Properties predicted by machine learning for materials that may not exist:

Crystal; Functional; Shortest interatomic distance across the interface [Å]
hexagonal CaAgAs(0001) covered by hexagonal InN(0001)A; ML-r²SCAN+rVV10; 2.1
orthorhombic PtO2(100) covered by tetragonal AgAlS2(101); ML-r²SCAN+rVV10; 1.8
orthorhombic Sr2Si(001) covered by bcc W(100), coincidence cell 2; ML-r²SCAN+rVV10; 2.5
orthorhombic SrCaGe(001) covered by orthorhombic Hf3AlN(021); ML-r²SCAN+rVV10; 2.7
tetragonal CuGaS2(110) covered by cubic ScSb(100), coincidence cell 2; ML-r²SCAN+rVV10; 2.5
cubic SrTiO3(110) covered by rock-salt LiH(100); ML-r²SCAN+rVV10; 1.8
orthorhombic Ag2SiO3(010) covered by c-BN(100); ML-r²SCAN+rVV10; 1.4
cubic CdSe(100) covered by C15 PrMg2(100); ML-r²SCAN+rVV10; 2.6
P6/mmm TaB2(10-11) on P6322 BaAl2O4(10-10); ML-r²SCAN+rVV10; 1.7
hexagonal CaTa4O11(10-12) covered by trigonal HfS2(0001); ML-r²SCAN+rVV10; 2.6
fcc Au(111) covered by monoclinic Nb2Se3(10-1); ML-r²SCAN+rVV10; 2.6
I41/amd NbBO4(100) on P4/nmm SrTiN2(001); ML-r²SCAN+rVV10; 2.6
monoclinic LaNbO4(22-1) covered by trigonal Ti3O(0001); ML-r²SCAN+rVV10; 2.0
cubic In2O3(100) covered by hexagonal Mg(0001); ML-r²SCAN+rVV10; 1.9
F-43m ZrCoBi(110) on F-43m SiGe(110); ML-r²SCAN+rVV10; 2.3
P-3m1 La2O3(0001) on I4/mmm In(101); ML-r²SCAN+rVV10; 2.3
TiO2(100) [P4_2/mnm] covered by hexagonal Hf(0001), coincidence cell 2; ML-r²SCAN+rVV10; 2.0
orthorhombic YAlO3(001) covered by tetragonal HfO2(100); ML-r²SCAN+rVV10; 2.0
P63/mmc NiAs(10-10) on Fm-3m SrO(100), fit 2; ML-r²SCAN+rVV10; 2.5
hexagonal Ru2B3(10-10) covered by α-Pt2Si(112); ML-r²SCAN+rVV10; 2.0
Fddd Sc2S3(001) on P42/mnm MgF2(101); ML-r²SCAN+rVV10; 2.1
rhombohedral Cs2O(0001) covered by WC-type MoP(10-10); ML-r²SCAN+rVV10; 3.5
rhombohedral GeSb2Te4(0001) covered by cubic RbBr(110); ML-r²SCAN+rVV10; 3.7
trigonal CaMg2Sb2(0001) covered by rhombohedral KErS2(10-14); ML-r²SCAN+rVV10; 2.5